Approximate values: calculated results with some random noise added.

What does approximate r²SCAN give for the binding energy (positive if they attract) (Hf_In(+1) + O_i(0) → Hf_In–O_i(+1)) of a native oxygen interstitial adjacent to hafnium at the indium position in IGZO (InGaZnO4) (P2/m, #10, alloy in an ordered configuration)? about 0.32 eV.
For beryllium at the silicon position adjacent to boron at the carbon position in 4H-silicon carbide (P6_3mc, #186) (remark: B_C–Be_Si(+3) can rearrange into a lower defect; B_C–Be_Si can rearrange into a lower defect), the binding energy (positive if they attract) (B_C(+1) + Be_Si(0) + 2 h⁺ → B_C–Be_Si(+3)) expected from approximate HSE06 is about 3.8 eV.
In the approximate r²SCAN description of fluorine at the oxygen position adjacent to carbon at the oxygen position in ordered Hf0.5Zr0.5O2 (Pc, #7, alloy in an ordered configuration) (remark: the host may rearrange around C_O–F_O(+7); C_O–F_O(+7) may not be converged; the host may rearrange around C_O(+6); C_O(+6) may not be converged), the binding energy (positive if they attract) (C_O(+6) + F_O(+1) → C_O–F_O(+7)) is about -0.9 eV.
When phosphorus at the nitrogen position adjacent to carbon at the gallium position in alpha-gallium nitride (remark: C_Ga–P_N(+1) can rearrange into a lower defect; C_Ga–P_N can rearrange into a lower defect) is treated with approximate HSE06, the binding energy (positive if they attract) (C_Ga(+1) + P_N(0) → C_Ga–P_N(+1)) is about 1.69 eV.
Question: For a zinc divacancy in zincite (zinc oxide) (remark: v_Zn–v_Zn(-4) may not be converged), what is the binding energy (positive if they attract) (v_Zn(-2) + v_Zn(-2) → v_Zn–v_Zn(-4)) in approximate r²SCAN? Answer: about -1.5 eV.
The value we adopt for the approximate HSE06 binding energy (positive if they attract) (Fermi level at mid-gap) of phosphorus at the silicon position adjacent to fluorine at the carbon position in 4H-silicon carbide is 0.30 eV.
Checked the approximate r²SCAN binding energy (positive if they attract) (F_C(-1) + P_Si(+1) → F_C–P_Si(0)) for F on C's site next to P on Si's site in 4H-SiC (P63mc) and got 1.75 eV.
We report the approximate PBE0 binding energy (positive if they attract) (C_O(0) + Ge_Ga(+1) → C_O–Ge_Ga(+1)) for germanium at the gallium position adjacent to carbon at the oxygen position in β-gallium(III) oxide as 0.64 eV.
Here the binding energy (positive if they attract) (La_Hf(-1) + Sc_Hf(-1) → La_Hf–Sc_Hf(-2)) for La on Hf's site next to Sc on Hf's site in HfZrO4 (Pc, an ordered alloy) is given by approximate r²SCAN as about -0.12 eV.
Evaluating the binding energy (positive if they attract) (Fermi level at mid-gap) for Si on Ga's site next to Si on In's site in CuAu-I ordered InGaAs2 (P-4m2, an ordered alloy) (remark: Si_Ga–Si_In(+2) can rearrange into a lower defect) with approximate HSE06 gives about -0.2 eV.
For Cl on O's site next to Si on Ga's site in beta-Ga2O3 (C2/m), approximate HSE06 gives the binding energy (positive if they attract) (Fermi level at the host's own trapped hole's level) as about -1.3 eV.
For the binding energy (positive if they attract) (Fermi level at mid-gap) for Ga on Al's site next to Hf on Al's site in theta-Al2O3 (C2/m), the approximate HSE06 value is 0.15 eV.
For a hydrogen interstitial adjacent to a vacant zinc site in IGZO (InGaZnO4) (P2/m, #10, alloy in an ordered configuration) (remark: the host may rearrange around v_Zn–H_i(+2); a lower state of v_Zn–H_i(+2) may be missing; the host may rearrange around v_Zn(+1); a lower state of v_Zn(+1) may be missing), approximate HSE06 gives the binding energy (positive if they attract) (Fermi level at the valence band's top) as about 0.7 eV.
The approximate HSE06 result for the binding energy (positive if they attract) (Fermi level at mid-gap) of B on Si's site next to B on Si's site in HfSiO4 (I41/amd) is -0.1 eV.
If you need the binding energy (positive if they attract) (F_O(+1) + O_i(0) → F_O–O_i(+1)) for a native oxygen interstitial adjacent to fluorine at the oxygen position in A-lanthana (remark: the host may rearrange around F_O–O_i(+1)), approximate PBE0 gives 0.24 eV.
We consider yttrium at the hafnium position adjacent to tungsten at the hafnium position in monoclinic hafnia (remark: some electrons of W_Hf(-3) may be the host's own), for which the approximate HSE06 binding energy (positive if they attract) (Fermi level at the conduction band's bottom) is -0.50 eV.
The approximate PBE0 number for the binding energy (positive if they attract) (C_N(0) + Ca_Al(-1) → C_N–Ca_Al(-1)) of calcium at the aluminum position adjacent to carbon at the nitrogen position in w-aluminum nitride is about 1.2 eV.
Approximate HSE06 | fluorine at the oxygen position adjacent to fluorine at the oxygen position in bixbyite yttria | binding energy (positive if they attract) (F_O(-1) + F_O(-1) → F_O–F_O(-2)) | about -0.62 eV
